Task: estimate the ML-r²SCAN result for TeS3 (space group P3121).
Answer: magnetic moment 0.00 μB per atom